Estimates, from a fitted model

Ta<sub>0.1</sub>Al<sub>0.9</sub> shows an ML-estimated modulus of elasticity of around 125 gigapascals.